Surrogate-model predictions

According to ML-estimated r2SCAN, the S_C–V_C complex carrying total charge +1 in SiC (3C) has a kinetic barrier to long-range diffusion of 4.64 eV.